Estimated by a model fitted to DFT

2H-MoS2, Sn substituting for Mo paired with Ta in place of one Mo atom
functional: surrogate HSE06
remark: shallow levels aren't counted
-2/-3 ionization level above the VBM: 1.11 eV

rutile (TiO2), pair made of vanadium at an interstitial site and Ti-site Zr
functional: surrogate HSE06
remark: shallow levels aren't counted
(0/+) CTL below the CBM: 0.38 eV

θ-Al2O3, Al on the O sublattice in the first coordination shell of a vacancy on the Al sublattice
functional: ML-estimated HSE06
remark: shallow levels aren't counted
transition level above valence band (+4/+2): 1.85 eV

monoclinic HfO2, complex of a C_Hf substitution and Nb in place of one Hf atom
functional: ML-HSE06
complex binding energy, C_Hf(-4) + Nb_Hf(-1) → C_Hf–Nb_Hf(-5): 0.03 eV

cubic Y2O3 [Ia-3], first-neighbour pair formed by In at a site normally held by Y and H at an interstitial site
functional: ML-HSE06
binding energy (positive if they attract) (In_Y(-1) + H_i(-1) → In_Y–H_i(-2)): -0.13 eV

Si2N2O [Cmc21], Cu interstitial carrying total charge +2, orthorhombic
functional: surrogate r2SCAN
energy barrier for diffusion (excluding formation): 0.39 eV

AlN, interstitial P atoms with charge +1, wurtzite
functional: surrogate r2SCAN
migration barrier: 1.15 eV

cubic BN, As_N-Ni_B pair
functional: estimated HSE06
remark: shallow levels aren't counted
location of ε(0/-1) above the valence band edge: 2.46 eV

wurtzite GaN, Cl_N substitution next to a titanium atom occupying a gallium site
functional: ML-HSE06
E_B (neutral): 0.54 eV

diamond, Pd on C's site next to interstitial Be
functional: estimated HSE06
neutral complex dissociation energy: 3.49 eV

β-Ga2O3, nearest-neighbor pair of interstitial Ga and Cu substituting for Ga
functional: ML-estimated HSE06
binding energy (positive if they attract) (between neutral defects): 6.57 eV

CaF2, substitutional Ni on the Ca sublattice diffusing with a Ca vacancy with charge 0, fluorite-type
functional: surrogate HSE06
energy barrier for diffusion (excluding formation): 2.14 eV

Sc2O3 [Ia-3], sulfur migration by the vacancy mechanism, bixbyite, on O's site, paired with a vacancy of O, charge 0
functional: surrogate r2SCAN
kinetic barrier to long-range diffusion: 3.61 eV

zinc-blende CdTe, Re-on-Cd substitution next to an empty Te lattice site
functional: ML-predicted HSE06
remark: shallow levels aren't counted
+2/+1 charge-state transition energy above the VBM: 0.94 eV

crystalline InGaZnO4, with Ga and Zn ordered in rows, nearest-neighbour configuration of Sn substituting for In and a single Li atom replacing Ga
functional: ML-estimated HSE06
remark: shallow levels aren't counted
ε(0/-1) above the valence band maximum: 0.82 eV

low quartz (SiO2), one Sc atom in place of a host Si atom directly beside C substituting for Si
functional: ML-HSE06
binding energy (positive if they attract) (between neutral defects): 1.47 eV

cubic ZnTe, single W atom replacing Zn adjacent to the Ti_Zn substitutional defect
functional: ML-estimated HSE06
neutral-state association energy: 0.22 eV

zinc-blende InP [F-43m], extra N atom between lattice sites with the Mo-on-In substitution as its nearest neighbour
functional: ML-estimated HSE06
remark: shallow levels aren't counted
transition level above valence band (+1/0): 0.81 eV

rhombohedral LaAlO3 [R-3c], Sr on the La site next to a Ti atom occupying a La site
functional: estimated HSE06
binding energy at E_F = the valence band's top: 0.16 eV

SiGe, ordered as zinc blende (the real alloy is random), B interstitial in charge state +3
functional: surrogate r2SCAN
diffusion barrier: 1.01 eV

Si, +1 state of Ag substituting Si and migrating via a Si vacancy, diamond-cubic
functional: ML-estimated r2SCAN
migration barrier: 1.27 eV

α-quartz GeO2, substitutional Sc on the Ge site and Ta on the Ge sublattice side by side
functional: ML-HSE06
remark: shallow levels aren't counted
transition level above valence band (+2/+1): 0.4 eV

rock-salt MgO, complex of C substituting for O and Ba on the Mg sublattice at nearest-neighbour separation
functional: ML-predicted HSE06
energy released by the reaction Ba_Mg(0) + C_O(0) → Ba_Mg–C_O(0): 0.77 eV

4H-SiC, P_Si-V_Si complex
functional: ML-predicted HSE06
binding energy (positive if they attract) (between neutral defects): 2.51 eV